Within ML-r2SCAN, Al4 O1 Se3 Te3 (No. 163) is found to have a high-frequency dielectric constant of 6.18.
Ga1 Sb1 Si5 (No. 123) was studied in ML-r2SCAN, where its K0 equals 74 GPa.
Al migration by the interstitial mechanism in HfAl2 (Cmcm) (path: the easiest) was studied in ML-r2SCAN on a learned potential's paths, where its E_mig equals 0.56 eV.
P (R-3m) was studied in ML-r2SCAN+rVV10, where its average linear thermal expansion coefficient at 300 K equals 12.5 ppm/°C.
Ba2Ra2Te2AsBr (I4/mmm) was studied in ML-r2SCAN+rVV10, where its shear modulus equals 16.8 GPa.
Within ML-r2SCAN with HSE06 band edges, an Al-for-Zn substitution in O4 Sn1 Zn2 (No. 74) (remark: further charges may be stable) is found to have an E(+1/0) - E_VBM of 2.78 eV.
Be1 V4 (No. 139) was studied in ML-r2SCAN, where its predicted energy band gap equals 0.00 eV.
Within ML-r2SCAN+rVV10, amorphous La0.64Te0.28Ti0.08O1.68 (remark: a learned potential made the glass) is found to have a Young's modulus of 63 GPa.
a CdTe0.25S0.75/ZnTe heterostructure, (001) orientation, at the in-plane lattice constant of In0.1875Al0.8125Sb was studied in ML-HSE06 with spin–orbit coupling (remark: this method failed a lab check), where its valence band discontinuity ΔEv (positive if higher in CdS0.75Te0.25) equals -0.61 eV.
Within ML-PBE0, Ba1 Cs1 Eu1 F6 Tl1 (No. 63) is found to have a predicted energy band gap of 2.66 eV.
Within ML-r2SCAN, amorphous Si41H31N28 at 2.117 g/cm³ (remark: a learned potential made the glass) is found to have an εs of 7.40.
amorphous Si80B16N4 at 2.215 g/cm³ was studied in ML-r2SCAN+rVV10 (remark: a learned potential made the glass), where its Young's modulus equals 116 GPa.
Within ML-r2SCAN+rVV10, VIr3(111) [Pm-3m] grown on Y5Si3(0001) [P63/mcm] (remark: this method failed a lab check) is found to have a separation work of 3.73 J/m^2.
Within ML-r2SCAN, La5Si3 on H-terminated diamond(001) is found to have an interface energy E_int of 1.07 J/m^2.
Within an ML model of a dielectric-dependent hybrid with spin–orbit coupling, a CaSnO3/BiAlO3 heterostructure, (001) orientation, at the in-plane lattice constant of Na0.5Ag0.5NbO3 (remark: this method failed a lab check) is found to have a conduction band discontinuity ΔEc (positive if higher in BiAlO3) of -0.99 eV.
Within ML-r2SCAN, Cs2Rb2Sc2Se5O18 (P-3m1) is found to have a mh* of 8.6 m₀.